According to ML-HSE06+SOC, the Ga0.3125In0.6875As/AlSb heterojunction grown on GaSb(001) (remark: this method failed a lab check) has a band offset VBM(In0.6875Ga0.3125As) − VBM(AlSb) of -0.08 eV. According to ML-r²SCAN, amorphous aluminum calcium zirconium niobium oxide (Ca/(Al+Ca+Zr+Nb) = 0.3, Zr/(Al+Ca+Zr+Nb) = 0.15, Nb/(Al+Ca+Zr+Nb) = 0.05) (remark: a learned potential made the glass) has a static relative permittivity of 12.3. According to ML-r2SCAN, quasi-harmonic to first order, C8H8N2O2S4Zn (P-1) has an α_V/3 at room temperature (r2SCAN) of 22.4 ×10⁻⁶ K⁻¹. According to ML-r2SCAN+rVV10, the ZnSnP2(100) [I-42d]/Sr2Ta2O7(010) [Cmcm] interface (remark: this method failed a lab check) has an ideal work of separation (W_sep) of 0.48 J/m2. At the ML-r2SCAN+rVV10 with HSE06 band edges level, a MnAs(10-10) [P63/mmc] contact to SrTiO3(100) [Pm-3m] (remark: this method failed a lab check) shows an n-type Schottky barrier of 0.62 eV. At the ML-r²SCAN level, Os3Ti on a-Al2O3 (remark: a learned potential made the glass) shows a work of separation with slabs frozen at the interface geometry of 2.54 J/m2. According to ML-r2SCAN, quasi-harmonic to first order, Ru2IrPa3C6 (P3m1) has an α_V/3 at room temperature (r2SCAN) of 6.1 ×10⁻⁶ K⁻¹. According to ML-r2SCAN with HSE06's shift, amorphous tin gallium zinc silicon oxide (Ga/(Sn+Ga+Zn+Si) = 0.26, Zn/(Sn+Ga+Zn+Si) = 0.15, Si/(Sn+Ga+Zn+Si) = 0.1) (remark: a learned potential made the glass; this method failed a lab check) has an estimated Tauc gap of 2.65 eV. At the ML-r²SCAN level, Ag8Co15Al3Mn2Ta12 (Fmmm) shows a ΔH_f of -0.10 eV per atom. At the ML-r²SCAN level, amorphous hafnium aluminum zirconium oxide (Al/(Hf+Al+Zr) = 0.29, Zr/(Hf+Al+Zr) = 0.08) (remark: a learned potential made the glass) shows a static relative permittivity of 16.8. At the ML-HSE06 with spin-orbit coupling where it matters, over all directions level, SnBaAs2 (I-42d) (carriers: electrons) shows an average electron effective mass of 0.29 m_e. According to ML-r2SCAN+rVV10, In2Ag3Sb5Au2 (Cmcm) has an estimated E_g of 0.00 eV. At the ML-r2SCAN with HSE06 band edges level, the NbPt2/CdSe(10-10) metal-semiconductor junction (remark: this method failed a lab check) shows an n-type Schottky barrier of -0.02 eV. According to ML-r²SCAN, V2TiC2 (Immm) has a plasma frequency ω_p of 3.72 eV. At the ML-r²SCAN level, the (1 1 0) Cr4InAgS8 thiospinel surface (from the bulk band edges) shows an IP of 5.75 eV. According to ML-GGA-PBEsol, La3Ta4Ge3Ru2 (Pbcm) has an estimated E_g of 0.00 eV. At the ML-r2SCAN+U level, OsGe2O6 (C2/c) shows a ΔH_f of -1.48 eV per atom. According to ML-HSE06, on the structure from r2SCAN, ZrO3 (C2/c) has a high-frequency dielectric constant (HSE06) of 3.88. At the ML-r²SCAN level, ZnCu2V (P4/nmm) shows an orientation-averaged linear expansion coefficient α(300 K) of 14.8 ×10⁻⁶ K⁻¹. At the ML-r2SCAN with HSE06 band edges level, Ba vacancy in RbBa2IO6 (R-3) (in the growth that favours it most) (remark: further charges may be stable) shows a ΔH_f (E_F = E_VBM + E_g/2) of 0.85 eV. According to ML-r²SCAN, an isolated Ru solute atom in elemental uranium (P63/mmc) has a dissolution energy from the elemental solute of -0.27 eV. At the ML-r²SCAN level, amorphous SiTaMgON (17.7 at.% Si, 13.2 at.% Ta, 1.3 at.% Mg, 63.7 at.% O and 4.1 at.% N) (remark: a learned potential made the glass) shows a formation energy of -2.79 eV per atom. According to ML-r2SCAN with HSE06 band edges, a W(Cu) center in AlCuSeS (I212121) (at the allowed chemical potentials that minimize its formation energy) (remark: further charges may be stable) has a ΔH_f (E_F = E_VBM + E_g/2) of 3.95 eV. According to ML-r2SCAN+rVV10, amorphous SiLaON (32.1 at.% Si, 5.7 at.% La, 41.1 at.% O and 21.1 at.% N) (remark: a learned potential made the glass) has a formation energy of -2.38 eV per atom.